ML estimates (not first-principles results).

Cr$_2$FeCo$_4$B$_4$ (chromium iron cobalt boride) in R-3
functional: ML-r²SCAN
remark: without LO-TO splitting
ω$_{max}$(Γ): 683 1/cm

Mg$_4$In$_2$P$_2$W$_4$O$_{23}$ in P-1
functional: ML-r2SCAN+U
remark: without LO-TO splitting
ω$_{max}$(Γ): 1055 1/cm